Compound  Space group  Method  Elastic constant (C11) [GPa]
PdZnAl4  I41/amd  ML-r2SCAN  155
Al4Ni4Sc3Ti  P6_3/mmc  ML-r2SCAN  205